Estimates for ideal, clean interfaces

We ran ML-estimated r²SCAN+rVV10 on P63/mmc MnSb(10-10) on P4/nmm LaOF(100) (remark: this method failed a lab check: work of separation) and found that its ideal work of separation (W_sep) is 1.02 J m⁻².